Rough figures, taken from calculations and perturbed at random.

Using approximate r2SCAN, we find that the segregation energy from bulk Ge for S in place of Ge or Si at the interface of Ge on Si0.25Ge0.75(001) (0.79×10¹⁴ per cm²) (remark: the alloy is an ordered stand-in) is -0.01 eV.
The table lists the approximate HSE06 interface segregation energy with respect to a bulk-like site in In0.5Ga0.5P for the In0.5Al0.5P/In0.5Ga0.5P(001) heterojunction with an interfacial N_P defect (1.55·10¹⁴ at./cm²) as about -0.63 eV.
Checked the approximate r2SCAN interface segregation energy with respect to a bulk-like site in AlN for Cl as an interstitial at the interface of AlN on GaN(0001) (2.85×10¹⁴ per cm²) and got about -0.43 eV.
Next is Te replacing Ge or Si at the interface between Si0.5Ge0.5 and the Si(111) substrate (1.95·10¹⁴ at./cm²) (remark: the alloy is an ordered stand-in), where approximate HSE06 puts the segregation energy from bulk Si at -0.10 eV.
The approximate HSE06 number for the interface segregation energy with respect to a bulk-like site in Si0.5Ge0.5 of B replacing Ge or Si at the interface between Si0.5Ge0.5 and the Si(110) substrate (1.19·10¹⁴ at./cm²) (remark: the alloy is an ordered stand-in) is 0.11 eV.
Going by approximate r2SCAN, the interface segregation energy with respect to a bulk-like site in Si0.75Ge0.25 for Pb replacing Ge or Si at the interface between Si0.75Ge0.25 and the Si(110) substrate (0.6·10¹⁴ at./cm²) (remark: the alloy is an ordered stand-in) should be about -0.09 eV.
For a system consisting of C replacing Ge or Si at the interface between Si0.5Ge0.5 and the Si(001) substrate (0.84·10¹⁴ at./cm²) (remark: the alloy is an ordered stand-in), the approximate r2SCAN interface segregation energy with respect to a bulk-like site in Si0.5Ge0.5 is -0.15 eV.
The approximate r2SCAN prediction for the interface segregation energy with respect to a bulk-like site in Si0.75Ge0.25 of Al substituting for Ge or Si at the Si/Si0.75Ge0.25(001) interface (0.83·10¹⁴ at./cm²) (remark: the alloy is an ordered stand-in) is 0.08 eV.
The approximate r2SCAN number for the segregation energy from bulk Si of P incorporated on Ge or Si sites at the boundary between the Ge layer and the underlying Si(110) (0.8·10¹⁴ at./cm²) is about -0.01 eV.
For the segregation energy from bulk Ge of B incorporated on Ge or Si sites at the boundary between the Ge layer and the underlying Si(110) (0.8·10¹⁴ at./cm²), approximate r2SCAN yields 0.1 eV.
Method: approximate HSE06; property: interface segregation energy with respect to a bulk-like site in Si0.5Ge0.5; structure: lead replacing germanium or silicon at the interface of Si0.5Ge0.5 grown on (001)-oriented germanium (1.55·10¹⁴ at./cm²) (remark: the alloy is an ordered stand-in); value: -0.03 eV.
For S substituting for Ge or Si at the Si/Si0.75Ge0.25(001) interface (0.83·10¹⁴ at./cm²) (remark: the alloy is an ordered stand-in), the interface segregation energy with respect to a bulk-like site in Si0.75Ge0.25 at the approximate r2SCAN level of theory is about -0.08 eV.
The approximate r2SCAN value of the interface segregation energy with respect to a bulk-like site in In0.5Al0.5As for interfacial Ge occupying Al or In lattice sites in the In0.5Al0.5As/InP(001) heterostructure (1.43·10¹⁴ at./cm²) is about -0.06 eV.
